A fitted model's guesses for materials that may not exist (not calculations)

With ML-r²SCAN, we obtain for SrMoO4 [P21/c, #14] a K0 of 55 GPa.